Rough figures, taken from calculations and perturbed at random

{"formula": "wurtzite GaN", "case": "B dopant on a Ga site adjacent to a Sc dopant on a Ga site (BGa–ScGa)", "xc": "approximate HSE06", "binding energy (positive if they attract) (Fermi level at the conduction band's bottom) [eV]": 0.3}
{"formula": "4H-SiC", "sg": "P63mc", "case": "As on Si's site next to N on C's site", "xc": "approximate HSE06", "transition level above valence band (+2/+1) [eV]": 1.92}